Surrogate-model predictions for real and hypothetical materials (not first-principles results):

| Formula | Symmetry | Case | Theory | Remark | Result |
|---|---|---|---|---|---|
| La₃ZrNb₄As₂N₆ | Amm2, no. 38 | - | ML-DFT-r2SCAN | - | bare plasma frequency ωpl 2.4 eV |
| PH₂₂C₁₇N₄O₂ | C222₁, no. 20 | - | ML-r²SCAN+rVV10 | - | effective mass of electrons 8 m₀ |
| amorphous Zr0.9Be0.1O1.9 on monolayer MoS2 | - | - | ML-r²SCAN with hybrid band edges | a learned potential made the glass; this method failed a lab check | conduction band discontinuity ΔEc (positive if higher in Zr₀.₉Be₀.₁O₁.₉) 1.9 eV |
| I41/amd WB(001) on Ia-3 Gd2O3(110), fit 2 | - | - | ML-r²SCAN+rVV10 with HSE06 band edges | this method failed a lab check; 4f levels left out | electron injection barrier 2.0 eV |
| LiSrS | P4/nmm | - | ML-r²SCAN+rVV10 | - | G 27 GPa |
| Fm-3m Au(111) on R-3m B6O(0001) | - | - | ML-r²SCAN+rVV10 with HSE06 band edges | this method failed a lab check | electron injection barrier 0.6 eV |
| Rb₂PuZr₂Bi₅O₁₈ | C2, no. 5 | - | ML-DFT-r2SCAN | - | hole mass 7 m₀ |
| Ba0.5Ca0.5Hf0.25Ti0.75O3/Sr0.5Ca0.5HfO3 on SrTiO3(001) | - | - | an ML model of a dielectric-dependent hybrid+SOC | this method failed a lab check | conduction band discontinuity ΔEc (positive if higher in Sr₀.₅Ca₀.₅HfO₃) 2.4 eV |
| Cd₃WN₄ | Pmn2₁, no. 31 | Va_W defect | ML-DFT-HSE06 | further charges may be stable | (0/-1) charge transition level above the VBM 2.2 eV |
| BaYPd₈Si₂ | P6/mmm, no. 191 | - | ML-DFT-r2SCAN | - | G 46 GPa |
| Ba₁₀In₆CuNi₉ | P6₃mc, no. 186 | - | ML-DFT-r2SCAN | - | bare plasma frequency ωpl 1.7 eV |
| Cs₂Mg₃Cd₂Te₂Se₄ | P1̄, no. 2 | Zn_Mg defect | ML-DFT-HSE06 | further charges may be stable | (+1/0) charge transition level above the VBM 0.1 eV |
| K₃RuO₃ | P4₂/mnm, no. 136 | - | ML-DFT-r2SCAN | - | heat of formation -1.4 eV/atom |
| Pd(110) contact to single-layer Sb₂Te₃ | - | - | ML-r²SCAN+rVV10 with HSE06 band edges | this method failed a lab check | electron injection barrier 0.1 eV |
| ErAu on Si(111) | - | - | ML-r²SCAN with HSE06 band edges | this method failed a lab check; 4f levels left out | electron injection barrier 0.3 eV |
| amorphous GaGeTeS (atomic ratio Ga:Ge:Te:S = 5:9:37:49) | - | - | an ML model of a learned potential | - | mass density (ρ) 4.0 g/cm^3 |
| Ag₈Zn₃Sc₄VF₂₈ | P1̄, no. 2 | (11̄1)-oriented surface | ML-DFT-r2SCAN | - | ionization potential 4.3 eV |
| KInCr₂O₈ | P3̄, no. 147 | - | ML-r²SCAN+U | - | G 18 GPa |
| HfN(100) contact to single-layer InSe | - | - | ML-r²SCAN+rVV10 with HSE06 band edges | this method failed a lab check | electron injection barrier 0.4 eV |
| amorphous Si₂₆.₁B₁₈.₁O₈.₄N₄₇.₄ | - | - | ML-r²SCAN with HSE06's shift | a learned potential made the glass; this method failed a lab check | estimated optical band gap (Tauc) 4.4 eV |
| Tm₂Ga₂O₇ | P1̄, no. 2 | (011)-oriented surface, from the bulk band edges | ML-DFT-HSE06 | 4f levels left out | ionization potential 7.7 eV |
| MgZn3O4 | Pmn21 | Al on Mg's site, in the growth that favours it most | ML-r²SCAN with HSE06 band edges | further charges may be stable | formation energy with the Fermi level at midgap -1.1 eV |
| ordered K₁.₅Rb₁.₅BS₃ | I4̄, no. 82 | at 300 K | ML-r²SCAN+rVV10 | - | κ_lat without phonon-isotope scattering 0.4 W m-1 K-1 |
| AlAs₀.₈₇₅Sb₀.₁₂₅–Si₀.₈₇₅Sn₀.₁₂₅ heterointerface, coherently strained to (001)-oriented Si | - | - | ML-HSE06+SOC | this method failed a lab check | conduction band discontinuity ΔEc (positive if higher in Si₀.₈₇₅Sn₀.₁₂₅) -0.1 eV |
| amorphous Si₂₇.₆Ta₄.₉O₆₇.₅ | - | - | ML-DFT-r2SCAN | a learned potential made the glass | formation energy per atom (ΔEf) -2.9 eV/atom |
| Sr₇Ca₄YGa₆Cu₁₈ | Cmcm, no. 63 | - | ML-DFT-r2SCAN | - | bulk modulus K 50 GPa |
| Ca₅In₂Si₂N₈ | Pbcn, no. 60 | - | ML-DFT-r2SCAN | - | optical permittivity ε_opt 5.4 |
| amorphous Ga21Si15As6Se28S30 | - | - | ML-r²SCAN+D3 | a learned potential made the glass | estimated Eg excluding tail states 2.1 eV |
| Zr₃ScCu₂Hg₃ | R3, no. 146 | - | ML-DFT-r2SCAN | - | bulk resistivity at room temperature 100 uOhm cm |
| ZnGaAlTe₄ | I4̄, no. 82 | - | ML-DFT-HSE06 | - | optical permittivity ε_opt 7.9 |
| Ca₃GeSe | R3̄, no. 148 | - | ML-DFT-HSE06 | - | estimated Eg 0.9 eV |
| CaPa₂CO₄ | Imm2, no. 44 | - | ML-DFT-r2SCAN | - | effective mass of electrons 4 m₀ |